Estimates for ideal, clean interfaces

{"formula": "Fd-3m MgAl2O4(111) on R-3m AgScO2(0001)", "xc": "ML-predicted r2SCAN+rVV10", "ideal work of separation (W_sep) [J m⁻²]": 3}
{"formula": "hexagonal perovskite Ba5Ta4O15(0001) covered by trigonal GeO2(10-10)", "xc": "ML-predicted r2SCAN+rVV10", "ideal work of separation (W_sep) [J m⁻²]": 0.4}
{"formula": "zircon-type TaBO4(110) covered by rutile RuO2(101)", "xc": "ML-predicted r2SCAN+rVV10", "remark": "this method failed a lab check: work of separation", "ideal work of separation (W_sep) [J m⁻²]": 1.6}
{"formula": "I4/mcm V5Si3(110) on P-4m2 HgCdTe2(001) [zincblende (100)]", "xc": "ML-predicted r2SCAN+rVV10", "remark": "this method failed a lab check: work of separation", "ideal work of separation (W_sep) [J m⁻²]": 2.2}